Estimated by a model fitted to DFT

ML-HSE06 gives a nearest-neighbor pair of Cu substituting for Ti and an Al atom occupying a Ti site in anatase TiO2 a binding energy (positive if they attract) (Al_Ti(-1) + Cu_Ti(0) → Al_Ti–Cu_Ti(-1)) of 0.5 eV.
ML-predicted HSE06 predicts that a complex of As replacing an O atom and interstitial F in monoclinic ZrO2 has a binding energy (positive if they attract) (As_O(+5) + F_i(0) → As_O–F_i(+5)) of 1.65 eV.
surrogate HSE06 predicts that the first-neighbour pair formed by one Se atom in place of a host C atom and a single Fe interstitial in 4H-SiC has a pair binding energy at total charge +2 of 0.12 eV.
ML-predicted HSE06 gives the Re_Zn-Si_O complex in wurtzite ZnO a binding energy evaluated at the valence band's top of -1.84 eV.
ML-predicted HSE06 predicts that a missing Hf atom beside substitutional Si on the O sublattice in monoclinic HfO2 (P21/c) (remark: shallow levels aren't counted) has a location of ε(+4/+2) above the valence band edge of 2.03 eV.
estimated HSE06 gives the Te-on-Ge substitution directly beside substitutional As on the Ge site in Ge-I (remark: shallow levels aren't counted) a ε(+2/+1) above the valence band maximum of 0.21 eV.
ML-predicted HSE06 gives a complex of a Si_Ga substitution and a lithium interstitial in zinc-blende GaAs (F-43m) a binding energy (positive if they attract) (Si_Ga(+1) + Li_i(+1) → Si_Ga–Li_i(+2)) of -0.38 eV.
ML-predicted HSE06 predicts that the Mo-on-Al substitution with Fe substituting for Al as its nearest neighbour in α-Al2O3 (remark: shallow levels aren't counted) has a E(+3/+2) − E_VBM of 1.43 eV.
ML-HSE06 gives a single N interstitial immediately neighbouring an extra H atom between lattice sites in wurtzite BeO (P63mc) a complex binding energy with E_F at the conduction band's bottom of -0.64 eV.
ML-predicted HSE06 gives the Ag_Ga-Li_i pair in α-GaN a neutral-state association energy of 3.16 eV.
surrogate HSE06 gives S on C's site next to Se on C's site in diamond a binding energy of the pair in charge state +1 of 1.48 eV.
ML-predicted HSE06 predicts that a single Cu interstitial with substitutional W on the Si site as its nearest neighbour in hafnon, HfSiO4 has a complex binding energy, W_Si(+2) + Cu_i(+1) → W_Si–Cu_i(+3) of -0.48 eV.
ML-r2SCAN gives Ge migration by the interstitial mechanism in BN (F-43m) (zinc-blende, charge +2) a migration barrier of 2.64 eV.
surrogate HSE06 predicts that a complex of calcium substituting for silicon and hafnium replacing a silicon atom in β-Si3N4 has a pair binding energy (Ca_Si(0) + Hf_Si(0) → Ca_Si–Hf_Si(0)) of 0.58 eV.
ML-predicted HSE06 gives a complex of a P_O substitution and Sc in place of one Mg atom in MgO (Fm-3m) (remark: shallow levels aren't counted) a distance of the +4/+2 level below the conduction band of 5.88 eV.
ML-estimated HSE06 gives Ga on Ca's site next to P on Ca's site in CaF2 (Fm-3m) a binding energy associated with Ga_Ca(+1) + P_Ca(-1) → Ga_Ca–P_Ca(0) of 1.18 eV.